# Estimates from a network trained on simulations for materials that may not exist

| Compound | Symmetry | Method | Remark | Result |
|---|---|---|---|---|
| Zn₂AlPN₄ | Ama2 | ML-r²SCANh | - | high-frequency dielectric constant ε_∞ 4.58 |
| a-Ag₄₉Ge₄₃Sn₈ | - | ML-r²SCAN+rVV10 | a learned potential made the glass | ρ 7.71 g/cm3 |
| VF4 | P21/c | ML-r²SCAN+rVV10 | - | modulus of elasticity in shear 22.0 GPa |
| Ba₁₂Pd₆N | Pbam | ML-r2SCAN | - | formation energy from the elements -0.46 eV atom⁻¹ |